Machine-learning estimates, not calculations

According to ML-r²SCAN+rVV10, an Ag(110) (Fm3̄m)/CdS(100) (F4̄3m) stack (remark: this method failed a lab check: work of separation) has an interfacial work of separation of 1.1 J m-2.
According to ML-r²SCAN+rVV10, an Al(111) (Fm3̄m)/NbTe₂(201̄) (C2/m) stack has an interfacial work of separation of 0.67 J m-2.
According to ML-r²SCAN+rVV10, Pnma Nb2C(201) on Cmcm V2B3(010) has an interfacial work of separation of 5.61 J m-2.
At the ML-r²SCAN+rVV10 level, an Yb(100) (Fm3̄m)/Nb₃B₂(110) (P4/mbm) stack shows an interfacial work of separation of 2.75 J m-2.
According to ML-r²SCAN+rVV10, the Sc(0001)/LaScO₃(001) interface (remark: this method failed a lab check: a work of adhesion's change between two substrates) has an interfacial work of separation of 2.15 J m-2.
At the ML-r²SCAN+rVV10 level, a Ni₃C(101̄4) (R3̄c)/TaN(100) (Fm3̄m) stack shows an interfacial work of separation of 3.39 J m-2.
According to ML-r²SCAN+rVV10, a Mg₃P₂(110) (Ia3̄)/LaYO₃(100) (Pnma) stack has an interfacial work of separation of 1.75 J m-2.
At the ML-r²SCAN+rVV10 level, a Nb₂B₃(010) (Cmcm)/CuAu₃(100) (Pm3̄m) stack shows an interfacial work of separation of 3.63 J m-2.
According to ML-r²SCAN+rVV10, Cmcm CrB(021) on I4/mmm Bi2O2Se(101) (remark: this method failed a lab check: work of separation) has an interfacial work of separation of 2.94 J m-2.
According to ML-r²SCAN+rVV10, P63/mmc Ti2GaN(0001) on P63/mmc TiSe(10-10) has an interfacial work of separation of 2.82 J m-2.
According to ML-r²SCAN+rVV10, a Ti₂AlC(0001) (P6₃/mmc)/Mo₃B₂(100) (P4/mbm) stack has an interfacial work of separation of 4.9 J m-2.
According to ML-r²SCAN+rVV10, a RuB₂(100) (Pmmn)/Ga(111) (Cmce) stack has an interfacial work of separation of 2.47 J m-2.
According to ML-r²SCAN+rVV10, P63/mmc Zr3Al3C5(0001) on P63/mmc Er(10-10) has an interfacial work of separation of 3.09 J m-2.
At the ML-r²SCAN+rVV10 level, a Nb₃Te(110) (Pm3̄n)/Cu₂GeTe₃(010) (Imm2) stack shows an interfacial work of separation of 2.69 J m-2.
At the ML-r²SCAN+rVV10 level, a PbZrO₃(100) (Pbam)/As₂S₃(010) (P2₁/c) stack shows an interfacial work of separation of 0.49 J m-2.
According to ML-r²SCAN+rVV10, P63/mmc Lu(10-11) on Pm-3m Ca3SnO(110) (remark: this method failed a lab check: work of separation) has an interfacial work of separation of 1.14 J m-2.
According to ML-r²SCAN+rVV10, Sr(001) on HfO2(210) (polar orthorhombic hafnia structure) (remark: this method failed a lab check: a work of adhesion's change between two substrates) has an interfacial work of separation of 1.39 J m-2.
At the ML-r²SCAN+rVV10 level, I4/m Zr5Te4(100) on Cmcm HfGe2(010) shows an interfacial work of separation of 1.25 J m-2.
At the ML-r²SCAN+rVV10 level, P63mc MoN(10-11) on P6/mmm VB2(10-12) shows an interfacial work of separation of 3.69 J m-2.
According to ML-r²SCAN+rVV10, a Ni₃B(011) (Pnma)/Ca₃BN₃(110) (P4/mmm) stack (remark: this method failed a lab check: work of separation) has an interfacial work of separation of 2.47 J m-2.
According to ML-r²SCAN+rVV10, P63/mmc Sr(10-11) on Fm-3m ScSb(100) has an interfacial work of separation of 1.16 J m-2.
At the ML-r²SCAN+rVV10 level, F-43m NbRuSb(110) on R-3c PrAlO3(11-20) shows an interfacial work of separation of 1.8 J m-2.
At the ML-r²SCAN+rVV10 level, the Ga(010)/HfN(001) interface (remark: this method has passed no lab check, and failed one on pairs that react) shows an interfacial work of separation of 2.11 J m-2.
According to ML-r²SCAN+rVV10, Fm-3m Cu(100) on I-4 Cu2ZnSnS4(001) (remark: this method failed a lab check: work of separation) has an interfacial work of separation of 1.6 J m-2.